Estimated by a model fitted to DFT

Formula & Space group & System & Method & Result \\
\hline
CaF2 & Fm-3m & Cu on Ca's site next to Sn on Ca's site & ML-HSE & complex binding energy (neutral defects, > 0 is attractive) 2.28 eV \\
β-N4Si3 & No. 176 & Mn(Si)–O(i) complex & ML-predicted HSE & complex binding energy ((Mn(Si)–O(i))^{-4} formed from Mn(Si)^{-2} + O(i)^{-2}, > 0 is attractive) -1.29 eV \\
monoclinic O2Zr & - & Se(O)–Ta(Zr) complex & ML-HSE & complex binding energy (neutral defects, > 0 is attractive) 0.3 eV \\
4H-SiC & P63mc & P on Si's site next to a vacancy of C & ML-predicted HSE & complex binding energy ((P(Si)–Vac(C))^{0} formed from P(Si)^{+1} + Vac(C)^{-1}, > 0 is attractive) 1.98 eV \\
GaInO4Zn & No. 10 & Na(Zn)–Y(Ga) complex, compositionally ordered alloy & surrogate HSE & complex binding energy (neutral defects, > 0 is attractive) 0.14 eV \\
wurtzite GaN & No. 186 & Be(i)–H(i) complex & ML-HSE & complex binding energy (neutral defects, > 0 is attractive) 2.79 eV \\
CuAu-I ordered As2GaIn & No. 115 & Na(Ga)–O(As) complex, compositionally ordered alloy & ML-HSE & complex binding energy (neutral defects, > 0 is attractive) 2.19 eV \\
bixbyite In2O3 & - & Ti(In)–W(In) complex & estimated HSE & complex binding energy ((Ti(In)–W(In))^{+4} formed from Ti(In)^{+1} + W(In)^{+3}, > 0 is attractive) -0.75 eV \\
θ-Al2O3 & - & copper interstitial next to a vanadium interstitial & ML-estimated HSE & complex binding energy (Fermi level at the valence band maximum, > 0 is attractive) -1.69 eV \\
monoclinic HfO2 & No. 14 & Mo(Hf)–Cu(i) complex & surrogate HSE & complex binding energy ((Mo(Hf)–Cu(i))^{+2} formed from Mo(Hf)^{+1} + Cu(i)^{+1}, > 0 is attractive) 0.09 eV \\
HfO4Zr & No. 7 & Vac(Zr)–Vac(Zr) complex, compositionally ordered alloy & surrogate HSE & complex binding energy (neutral defects, > 0 is attractive) 1.46 eV \\
h-BN & P63/mmc & Ga on B's site next to interstitial F & ML-HSE & complex binding energy ((Ga(B)–F(i))^{+1} formed from Ga(B)^{0} + F(i)^{+1}, > 0 is attractive) 0.61 eV \\
alpha-Ge & - & N(Ge)–Zn(Ge) complex & ML-predicted HSE & complex binding energy ((N(Ge)–Zn(Ge))^{-1} formed from N(Ge)^{+1} + Zn(Ge)^{-2}, > 0 is attractive) 1.41 eV \\
c-Si & - & P(Si)–Pd(Si) complex & ML-predicted HSE & complex binding energy ((P(Si)–Pd(Si))^{-1} formed from P(Si)^{+1} + Pd(Si)^{-1} + e⁻, > 0 is attractive) 0.98 eV \\
zinc-blende AsGa & - & S(As)–Sc(Ga) complex & surrogate HSE & complex binding energy (Fermi level at the valence band maximum, > 0 is attractive) 0.28 eV \\
MgO & Fm-3m & S on O's site next to Ti on Mg's site & estimated HSE & complex binding energy ((S(O)–Ti(Mg))^{0} formed from S(O)^{0} + Ti(Mg)^{0}, > 0 is attractive) 0.45 eV \\
hexagonal La2O3 & P-3m1 & C on La's site next to interstitial O & ML-predicted HSE & complex binding energy ((C(La)–O(i))^{+2} formed from C(La)^{+2} + O(i)^{0}, > 0 is attractive) 0.53 eV \\
α-OSn & No. 129 & Al(Sn)–Si(Sn) complex & ML-predicted HSE & complex binding energy ((Al(Sn)–Si(Sn))^{-1} formed from Al(Sn)^{-1} + Si(Sn)^{0}, > 0 is attractive) 0.04 eV \\
2H-MoS2 & P63/mmc & P on S's site next to interstitial F & surrogate HSE & complex binding energy (Fermi level in the middle of the gap, > 0 is attractive) -0.27 eV \\
rutile TiO2 & P42/mnm & Mg on Ti's site next to Na on Ti's site & ML-estimated HSE & complex binding energy (neutral defects, > 0 is attractive) 0.8 eV \\
wurtzite OZn & - & S(O)–Sc(Zn) complex & estimated HSE & complex binding energy ((S(O)–Sc(Zn))^{+1} formed from S(O)^{0} + Sc(Zn)^{+1}, > 0 is attractive) -0.22 eV \\
β-Ga2O3 & No. 12 & K(Ga)–Mg(Ga) complex & ML-estimated HSE & complex binding energy ((K(Ga)–Mg(Ga))^{-3} formed from K(Ga)^{-2} + Mg(Ga)^{-1}, > 0 is attractive) -0.72 eV \\
O4SiZr & No. 141 & Lu(Si)–Mg(Si) complex & ML-estimated HSE & complex binding energy ((Lu(Si)–Mg(Si))^{-1} formed from Lu(Si)^{-1} + Mg(Si)^{0}, > 0 is attractive) 0.76 eV \\
zinc-blende GaSb & No. 216 & Hf(Ga)–Sr(Ga) complex & estimated HSE & complex binding energy ((Hf(Ga)–Sr(Ga))^{0} formed from Hf(Ga)^{+1} + Sr(Ga)^{-1}, > 0 is attractive) 0.23 eV \\
rhombohedral LaAlO3 & R-3c & vacancy of Al next to interstitial Mn & estimated HSE & complex binding energy (neutral defects, > 0 is attractive) 8.66 eV \\
wurtzite BeO & - & Li(Be)–Vac(Be) complex & ML-predicted HSE & complex binding energy ((Li(Be)–Vac(Be))^{-1} formed from Li(Be)^{-1} + Vac(Be)^{0}, > 0 is attractive) 0.69 eV \\
cubic O3Sc2 & No. 206 & F(O)–Sr(Sc) complex & estimated HSE & complex binding energy (neutral defects, > 0 is attractive) 5.16 eV \\
wurtzite AlN & No. 186 & Fe(Al)–Si(Al) complex & ML-estimated HSE & complex binding energy ((Fe(Al)–Si(Al))^{+1} formed from Fe(Al)^{0} + Si(Al)^{+1}, > 0 is attractive) 0.04 eV \\
cubic diamond (C) & - & C(i)–O(i) complex & ML-estimated HSE & complex binding energy ((C(i)–O(i))^{-1} formed from C(i)^{-1} + O(i)^{0}, > 0 is attractive) 3.78 eV \\
tetragonal O3SrTi & No. 140 & Hf(Ti)–Mg(Ti) complex & ML-HSE & complex binding energy (Fermi level at the host's own trapped hole's level, > 0 is attractive) 0.16 eV \\
Cu2O & No. 224 & Te(O)–Vac(O) complex & estimated HSE & complex binding energy ((Te(O)–Vac(O))^{+1} formed from Te(O)^{+1} + Vac(O)^{0}, > 0 is attractive) 0.58 eV \\
2H-Se2W & - & Sn(W)–Ti(W) complex & ML-estimated HSE & complex binding energy ((Sn(W)–Ti(W))^{0} formed from Sn(W)^{0} + Ti(W)^{0}, > 0 is attractive) 0.07 eV \\